Estimated by a model fitted to DFT

- cubic ZrRh3 (111)/fcc Al (111): ML-estimated r²SCAN+rVV10 work of separation 4.84 J/m²
- CsCl-type NdZn (110)/rhombohedral Ba2NF (01-12): ML-estimated r²SCAN+rVV10 (remark: this method failed a lab check: work of separation) work of separation 0.56 J/m²